Within ML-r²SCAN, P2SbSc6Se3 (No. 12) is found to have a formation energy from the elements of -1.69 eV atom⁻¹.
Si vacancy hopping in YSi (yttrium monosilicide) (No. 63) (path: the easiest) was studied in ML-r²SCAN on a learned potential's paths, where its E_mig equals 0.87 eV.
Ge3Mg2Pt5Ti (No. 123) was studied in ML-r²SCAN, quasi-harmonic to first order, where its α_V/3 at 300 K (r2SCAN) equals 12.8 ×10⁻⁶ K⁻¹.
The (01-12) surface of K3(CO3)F (R-3c) was studied in ML-r²SCAN, where its surface energy equals 0.34 J/m2.
AlGaAs2(112) [zincblende (110)]/niobium pentoxide (001) was studied in ML-r²SCAN+rVV10 with HSE06 band edges, where its valence-band offset (AlGaAs2 minus Nb2O5) equals 3.48 eV.
BiHfO6V (No. 18) was studied in ML-r²SCAN+U (remark: without LO-TO splitting), where its highest-frequency Γ mode without LO–TO splitting equals 915 1/cm.
amorphous Ta16.3Y8.8Hf3.9Bi3.6O67.3 was studied in ML-r²SCAN+rVV10 (remark: a learned potential made the glass), where its formation energy per atom equals -3.21 eV atom⁻¹.
Al2NZr6(331) (No. 225) was studied in ML-r²SCAN, where its workfunction equals 3.62 eV.
Cu(111) on Ni2Si(101) (Co2Si structure) was studied in ML-r²SCAN+rVV10 (remark: this method failed a lab check), where its ideal work of separation equals 3.46 J/m2.
Within ML-r²SCAN+rVV10, amorphous Y18.4Ti12Al7.1O62.4 (remark: a learned potential made the glass) is found to have a formation energy per atom of -3.61 eV atom⁻¹.
The (011) surface of Ge(SO4)2·2H2O (P21/c) (from the bulk band edges) was studied in ML-HSE06, where its VBM depth below vacuum equals 9.87 eV.
the Zn0.8125Mg0.1875O/Mg0.125Cd0.125Zn0.75O interface on a (0001) Mg0.375Zn0.625O substrate was studied in ML-HSE06 with spin–orbit coupling (remark: this method failed a lab check), where its valence-band offset (Mg0.1875Zn0.8125O minus Mg0.125Cd0.125Zn0.75O) equals -0.09 eV.